Surrogate-model predictions

surrogate r²SCAN+rVV10 predicts that P41212 Ti5Si4(001) on Fm-3m TiC(100) has a separation work of 3.03 J/m2.

surrogate r²SCAN+rVV10 gives the Au(111) (Fm3̄m)/LaNi₂(111) (Fd3̄m) interface a separation work of 2.81 J/m2.

surrogate r²SCAN+rVV10 gives Pnma NiGe(101) on C2/m TiO(201) a separation work of 2.43 J/m2.

surrogate r²SCAN+rVV10 gives the Ta₃AlC₂(0001) (P6₃/mmc)/Pt₆Si₅(001) (P2₁/m) interface a separation work of 4.51 J/m2.

surrogate r²SCAN+rVV10 gives the SrSnO₃(001) (Pnma)/CuGaS₂(101) (I4̄2d) interface a separation work of 1.37 J/m2.

surrogate r²SCAN+rVV10 gives the TlCl(110) (Pm3̄m)/TbNiSb(100) (F4̄3m) interface a separation work of 0.87 J/m2.

surrogate r²SCAN+rVV10 gives I4/mmm TaNi2(001) on P63/mmc Mo2GaC(0001) a separation work of 5.24 J/m2.

surrogate r²SCAN+rVV10 predicts that the K₂S(110) (Fm3̄m)/PbSb₂O₆(101̄1) (P3̄1m) interface has a separation work of 1.2 J/m2.

surrogate r²SCAN+rVV10 predicts that the AuSn₄(110) (Ccce)/V₃Si(110) (Pm3̄n) interface has a separation work of 3.41 J/m2.

surrogate r²SCAN+rVV10 gives the PrCd(100) (Pm3̄m)/Ir(110) (Fm3̄m) interface a separation work of 4.8 J/m2.

surrogate r²SCAN+rVV10 gives the LuVO₄(100) (I4₁/amd)/ZrO₂(101) (P4₂/nmc) interface a separation work of 1.42 J/m2.

surrogate r²SCAN+rVV10 predicts that the ScB₂(112̄0) (P6/mmm)/BaGeO₃(001) (P2₁2₁2₁) interface (remark: this method failed a lab check: work of separation) has a separation work of 1.52 J/m2.

surrogate r²SCAN+rVV10 predicts that the HfMo₂(110) (Fd3̄m)/Ti₃AlC₂(0001) (P6₃/mmc) interface has a separation work of 3.97 J/m2.

surrogate r²SCAN+rVV10 gives the W₂C(101) (Pbcn)/Tm(0001) (P6₃/mmc) interface a separation work of 4.27 J/m2.

surrogate r²SCAN+rVV10 gives the Pt(001)/W₂B(101) interface (remark: this method has passed no lab check, and failed one on pairs that react) an ideal work of separation (W_sep) of 5.69 J/m2.

surrogate r²SCAN+rVV10 gives the Pt(100) (Fm3̄m)/Al₄C₃(0001) (R3̄m) interface (remark: this method failed a lab check: work of separation) a separation work of 2.9 J/m2.

surrogate r²SCAN+rVV10 gives Pnnm NiSb2(010) on F-43m ZnSe(100) (remark: this method failed a lab check: work of separation) a separation work of 0.5 J/m2.

surrogate r²SCAN+rVV10 gives the Pd(111) (Fm3̄m)/Y₂Ti₂O₇(110) (Fd3̄m) interface (remark: this method failed a lab check: work of separation) a separation work of 0.98 J/m2.

surrogate r²SCAN+rVV10 gives the V(110)/LiCl(110) interface (remark: this method failed a lab check: a work of adhesion's change between two substrates) an ideal work of separation (W_sep) of 0.79 J/m2.

surrogate r²SCAN+rVV10 predicts that P63/mmc BN(0001) on P63/mmc BaAgP(11-20) has a separation work of 0.4 J/m2.

surrogate r²SCAN+rVV10 gives the PtSn₂(110) (Fm3̄m)/CoSi(100) (P2₁3) interface a separation work of 1.94 J/m2.

surrogate r²SCAN+rVV10 predicts that the Pa(110) (I4/mmm)/SrTl(111) (Pm3̄m) interface has a separation work of 1.89 J/m2.

surrogate r²SCAN+rVV10 gives the Ni(100) (Fm3̄m)/La₂BiO₂(103) (I4/mmm) interface a separation work of 1.95 J/m2.

surrogate r²SCAN+rVV10 gives the TiSi₂(010) (Fddd)/CuAu(110) (P4/mmm) interface a separation work of 2.74 J/m2.